Neural-network predictions (not simulated directly).

[ML-HSE06+SOC] In0.125Ga0.875Sb–GaAs0.9375P0.0625 heterointerface, pseudomorphic on GaAs(001) (remark: this method failed a lab check): conduction-band offset (GaAs0.9375P0.0625 minus In0.125Ga0.875Sb) = -0.04 eV
[ML-r2SCAN] amorphous Y20.7Si17O56.7N5.6 (remark: a learned potential made the glass): predicted band gap including tail states = 3.99 eV
[ML-HSE06] monoclinic Sr6Mg4Zn5Bi3Te2N5 in P2_1/m, iron substitutional on zinc (FeZn) (remark: further charges may be stable): transition level ε(0/−) measured from the VBM = 0.90 eV
[ML-r2SCAN with HSE06 band edges] interface between NbCr2 and 6H-SiC(000-1) (remark: this method failed a lab check): φBn = 1.26 eV
[ML-r2SCAN+rVV10 with HSE06 band edges] rhombohedral aluminum fluoride (10-11)/tetragonal CuBSe2(110): valence-band offset (AlF3 minus CuBSe2) = -6.66 eV
[ML-r2SCAN+rVV10] triclinic HZO(101) [baddeleyite (-101)] grown on zircon-type hafnium silicate (100) (remark: this method failed a lab check): work of separation W_sep = 1.87 J/m²
[ML-r2SCAN+rVV10 with HSE06 band edges] hafnium ditelluride/ML platinum ditelluride (remark: this method failed a lab check): φBn = 0.85 eV
[ML-r2SCAN] orthorhombic K3AuPb4 in Pmmn: static εr = 17.9
[ML-r2SCAN+U] RbRh(SO4)2 in P-3: electron effective mass = 9.8 mₑ
[ML-r2SCAN+rVV10] cubic cobalt monosilicide (110) grown on monoclinic Mg3P2O8(011) (remark: this method failed a lab check): work of separation W_sep = 0.42 J/m²
[ML-r2SCAN] monoclinic Fe2Ga5Al in P2_1: shear elastic modulus = 71 GPa
[ML-r2SCAN] monoclinic Pd5Pt2Zn4 in C2/m, neutral palladium-site vacancy (VPd), under palladium-rich conditions: energy of formation = 1.18 eV
[ML-r2SCAN] hexagonal Tl2AgAl3Ge3O12 in P6_3: optical dielectric constant calculated with r2SCAN = 3.09
[ML-HSE06] monoclinic Cd3Te2Se in Cm: high-frequency dielectric constant = 6.78
[ML-r2SCAN] trigonal rubidium bismuth double molybdate in P-3m1 (remark: without LO-TO splitting): ω_max(Γ) = 975 cm^-1
[ML-r2SCAN] BiSnSbO6 in P312, (0001) surface, from the bulk band edges: IP = 5.49 eV
[ML-r2SCAN+rVV10] monoclinic Ga2Sn2Se5 in C2/m: predicted band gap = 0.23 eV
[ML-r2SCAN] Zr2Ta39Ge12 in Fm-3m, (100) surface: surface energy per unit area = 2.47 J/m²
[ML-HSE06+SOC] Al0.6875Ga0.3125As–Zn0.125Mg0.875S heterointerface, pseudomorphic on GaAs(001) (remark: this method failed a lab check): valence-band offset (Al0.6875Ga0.3125As minus Zn0.125Mg0.875S) = 2.22 eV
[ML-r2SCAN+rVV10] monolayer MoSi2N4 on PdBi2: work of separation without relaxation = 0.31 J/m²
[ML-r2SCAN] TiCuSi5Ni6Pt2 in Cmmm: predicted band gap = 0.00 eV
[ML-r2SCAN] tetragonal In2P3N7 in P-42_1m: shear elastic modulus = 88 GPa
[ML-r2SCAN+rVV10] t-ZrO2(100) grown on chalcopyrite-type CuPN2(101) (remark: this method failed a lab check): work of separation W_sep = 1.78 J/m²
[ML-PBEsol] rhombohedral Hf10Sc15TiN26 in R-3m: predicted band gap = 0.00 eV